Estimates for ideal, clean interfaces

| formula | functional | remark | result |
|---|---|---|---|
| tetragonal AgAlSe₂(103) with a cubic Fe(110) overlayer | estimated r2SCAN+rVV10 | this method failed a lab check: work of separation | work of interfacial separation 2.02 J/m^2 |
| I4/mcm CoSn2(110) on Fm-3m NbC(100) | estimated r2SCAN+rVV10 | - | work of interfacial separation 1.14 J/m^2 |
| orthorhombic Y₃TaO₇(010) with a tetragonal Ca₄Sb₂O(001) overlayer | estimated r2SCAN+rVV10 | - | work of interfacial separation 0.81 J/m^2 |
| rhombohedral CaSnF₆(011̄2) with a C15 HfMo₂(111) overlayer | estimated r2SCAN+rVV10 | this method failed a lab check: work of separation | work of interfacial separation 2.49 J/m^2 |
| cubic La(100) with a marcasite-type NiSb₂(010) overlayer | estimated r2SCAN+rVV10 | - | work of interfacial separation 2.33 J/m^2 |
| Pm-3n V3Si(110) on I4/mmm TaNi2(112) | estimated r2SCAN+rVV10 | - | work of interfacial separation 5.47 J/m^2 |
| cubic SrMnO₃(100) with a tetragonal Y₂BiO₂(001) overlayer | estimated r2SCAN+rVV10 | this method failed a lab check: work of separation | work of interfacial separation 4.29 J/m^2 |
| L10 NbIr(100) with a cubic Nb₃Al₂C(100) overlayer | estimated r2SCAN+rVV10 | - | work of interfacial separation 4.65 J/m^2 |
| hexagonal WS₂(0001) with a hexagonal Hf₃Al₃C₅(0001) overlayer | estimated r2SCAN+rVV10 | this method failed a lab check: work of separation | work of interfacial separation 1.9 J/m^2 |
| cubic KHgF₃(110) with a trirutile MgTa₂O₆(100) overlayer | estimated r2SCAN+rVV10 | - | work of interfacial separation 1.32 J/m^2 |
| rhombohedral PdCoO₂(011̄2) with a cubic BaMoO₃(100) overlayer | estimated r2SCAN+rVV10 | - | work of interfacial separation 1.73 J/m^2 |
| bcc Ta(111) with a body-centered tetragonal In(001) overlayer | estimated r2SCAN+rVV10 | - | work of interfacial separation 2.96 J/m^2 |
| Cmcm CrB(021) on Cmcm TaB(001) | estimated r2SCAN+rVV10 | - | work of interfacial separation 5.41 J/m^2 |
| half-Heusler LiZnP(110) with a hexagonal WC(101̄0) overlayer | estimated r2SCAN+rVV10 | this method failed a lab check: work of separation | work of interfacial separation 1.48 J/m^2 |
| fcc Th(100) with a hexagonal SrPd₅(0001) overlayer | estimated r2SCAN+rVV10 | - | work of interfacial separation 4.39 J/m^2 |
| hexagonal Ru₇B₃(101̄0) with an orthorhombic HfSi(001) overlayer | estimated r2SCAN+rVV10 | - | work of interfacial separation 4.02 J/m^2 |
| hexagonal Zn(0001) with a hexagonal CrSb(0001) overlayer | estimated r2SCAN+rVV10 | - | work of interfacial separation 1.57 J/m^2 |
| P213 CoSi(100) on P63/mmc Co(0001) | estimated r2SCAN+rVV10 | - | work of interfacial separation 4.04 J/m^2 |
| rhombohedral PdCoO₂(0001) with a cubic MgPd(111) overlayer | estimated r2SCAN+rVV10 | - | work of interfacial separation 3.77 J/m^2 |
| bcc Na(100) with a hexagonal SrAg₅(0001) overlayer | estimated r2SCAN+rVV10 | - | work of interfacial separation 1.14 J/m^2 |
| rhombohedral LiCoO₂(0001) with an orthorhombic ZrSi(001) overlayer | estimated r2SCAN+rVV10 | this method failed a lab check: work of separation | work of interfacial separation 1.03 J/m^2 |
| α-Mg₃Sb₂(101̄1) with a hexagonal Ru(0001) overlayer | estimated r2SCAN+rVV10 | this method failed a lab check: work of separation | work of interfacial separation 2.17 J/m^2 |
| orthorhombic Cs₂S₃(010) with a cubic FeNi₃(100) overlayer | estimated r2SCAN+rVV10 | this method failed a lab check: work of separation | work of interfacial separation 1.08 J/m^2 |
| zinc-blende BeTe(111)A with a trigonal Co₂AlSi₂(0001) overlayer | estimated r2SCAN+rVV10 | this method failed a lab check: work of separation | work of interfacial separation 1.16 J/m^2 |
| Fm-3m NaCl(100) on Immm LiC(101) | estimated r2SCAN+rVV10 | - | work of interfacial separation 0.42 J/m^2 |
| tetragonal CuAu(110) with a cubic ScAl₃(110) overlayer | estimated r2SCAN+rVV10 | - | work of interfacial separation 2.9 J/m^2 |
| Rh(001) coating on Na₂O(111) | estimated r2SCAN+rVV10 | this method failed a lab check: a work of adhesion's change between two substrates | work of separation (WoS) 0.78 J/m^2 |
| hexagonal Zn(0001) with a hcp Lu(0001) overlayer | estimated r2SCAN+rVV10 | - | work of interfacial separation 2.63 J/m^2 |
| Pnma Ni2Si(001) on Ama2 Sr2SnS4(010) | estimated r2SCAN+rVV10 | this method failed a lab check: work of separation | work of interfacial separation 1.04 J/m^2 |
| P63/m Nb3S4(10-10) on Cmcm BaPd(010) | estimated r2SCAN+rVV10 | - | work of interfacial separation 1.23 J/m^2 |
| hexagonal NiSb(101̄0) with a fcc Th(111) overlayer | estimated r2SCAN+rVV10 | - | work of interfacial separation 2.51 J/m^2 |
| fcc Ag(100) with a hexagonal Zr₅Al₃C(101̄0) overlayer | estimated r2SCAN+rVV10 | - | work of interfacial separation 2.82 J/m^2 |